Machine-learning estimates, not calculations

Si3N4, interstitial Re carrying total charge 0, β-phase by ML-estimated r2SCAN → migration barrier 0.78 eV
3C-SiC, Be on Si's site next to Sn on Si's site by estimated HSE06 (remark: shallow levels aren't counted) → location of ε(0/-1) above the valence band edge 0.48 eV
m-HfO2, O_Hf-Cu_i complex by estimated HSE06 (remark: shallow levels aren't counted) → transition level above valence band (+3/+2) 0.77 eV
α-Al2O3, Fe on Al's site next to interstitial H by estimated HSE06 → E_B (neutral) 3.04 eV
2H-MoS2, nearest-neighbor pair of a Cl atom at an interstitial site and a Mo vacancy by estimated HSE06 → binding energy (positive if they attract) (Fermi level at mid-gap) 2.4 eV
wurtzite GaN, W at a Ga site beside Sn at a Ga site by surrogate HSE06 → binding energy (positive if they attract) (Sn_Ga(+1) + W_Ga(0) + e⁻ → Sn_Ga–W_Ga(0)) 0.12 eV
β-Ga2O3, Li_Ga-Cu_i complex by ML-estimated HSE06 → binding energy for E_F pinned at the conduction band's bottom 1.72 eV
Hf0.5Zr0.5O2 in hafnia's polar orthorhombic form, with Hf and Zr in alternate (001) planes, complex of Sr substituting for Hf and W in place of one Hf atom by ML-predicted HSE06 → pair binding energy (Sr_Hf(-2) + W_Hf(-3) → Sr_Hf–W_Hf(-5)) -0.58 eV
monoclinic ZrO2 (P21/c), F_O-Na_Zr pair by ML-HSE06 → binding energy (positive if they attract) (Fermi level at the conduction band's bottom) 1.09 eV
InGaZnO4 (P2/m), one Be atom in place of a host In atom adjacent to Ti substituting for In, an ordered alloy by ML-HSE06 → pair binding energy at total charge +2 -0.11 eV
c-In2O3, S-on-O substitution adjacent to a single N interstitial by surrogate HSE06 (remark: shallow levels aren't counted) → distance of the +3/+1 level below the conduction band 1.06 eV
α-quartz SiO2 (P3221), nearest-neighbor pair of interstitial lithium and interstitial fluorine by ML-estimated HSE06 → binding energy of the 0 complex 1.49 eV
rhombohedral LaAlO3, B_La-Ga_O complex by surrogate HSE06 (remark: shallow levels aren't counted) → -1/-2 thermodynamic level below the CBM 1.02 eV
diamond cubic Si, Re on Si's site next to interstitial Si by estimated HSE06 → binding energy in the neutral charge state 2.49 eV
sphalerite ZnTe, Te_Zn-Be_i pair by estimated HSE06 → neutral binding energy 0.73 eV
zinc-blende GaSb, Ga on the Sb site paired with Se at a Sb site by ML-estimated HSE06 → binding energy (positive if they attract) (Ga_Sb(-1) + Se_Sb(+1) → Ga_Sb–Se_Sb(0)) 0.33 eV
wurtzite ZnO, nearest-neighbor pair of interstitial K and Al replacing a Zn atom by ML-predicted HSE06 → binding energy for E_F pinned at the valence band's top -0.52 eV
hexagonal La2O3, Sn on the La sublattice as a nearest neighbour of Mn substituting for La by ML-predicted HSE06 → association energy for Mn_La(+2) + Sn_La(+1) → Mn_La–Sn_La(+3) 0.25 eV
diamond, extra, interstitial hydrogen atom beside a Cl_i interstitial by estimated HSE06 → binding energy (positive if they attract) (Cl_i(0) + H_i(-1) → Cl_i–H_i(-1)) 1.86 eV